| Compound | Theory | Remark | Energy of formation [eV/atom] |
|---|---|---|---|
| amorphous S61Te20Ge14Se5 | ML-r2SCAN+rVV10 | a learned potential made the glass | 0.0 |
| amorphous Se46Ge35Sb19 | ML-r2SCAN+rVV10 | a learned potential made the glass | -0.1 |
| amorphous Ge49Te45Si6 | ML-r2SCAN+rVV10 | a learned potential made the glass | 0.1 |
| amorphous La0.45Al0.25Y0.22Hf0.08O0.79N0.5 | ML-r2SCAN+rVV10 | a learned potential made the glass | -2.8 |
| amorphous Co50Nb39La11 oxide | ML-r2SCAN+rVV10 | a learned potential made the glass | -2.6 |
| amorphous Cr65B35 | ML-r2SCAN | a learned potential made the glass | 0.1 |
| amorphous Te57Ge28Se15 | ML-r2SCAN+rVV10 | a learned potential made the glass | 0.0 |
| amorphous Fe66Ba23La11 oxide | ML-r2SCAN+rVV10 | a learned potential made the glass | -2.5 |
| amorphous Co53Fe27Y20 | ML-r2SCAN | a learned potential made the glass | 0.0 |
| amorphous Bi2O3–Al2O3–HfO2 (51.3 mol% Bi2O3, 22.6 mol% Al2O3, 26.1 mol% HfO2) | ML-r2SCAN+rVV10 | a learned potential made the glass | -2.2 |
| amorphous Si0.86Al0.14O1.07N0.57 | ML-r2SCAN+rVV10 | a learned potential made the glass | -2.2 |
| amorphous Se63Ge17Sb14Ga6 | ML-r2SCAN+rVV10 | a learned potential made the glass | -0.3 |
| amorphous Sb30Si28W22Sn20 oxide | ML-r2SCAN+rVV10 | a learned potential made the glass | -2.1 |
| amorphous Zr45Nb37Ti10Al8 oxide | ML-r2SCAN+rVV10 | a learned potential made the glass | -3.3 |
| amorphous As40Ge31Se24Te5 | ML-r2SCAN+rVV10 | a learned potential made the glass | 0.0 |
| amorphous SiO2-CaO (molar ratio 94:6) | ML-r2SCAN+rVV10 | a learned potential made the glass | -3.0 |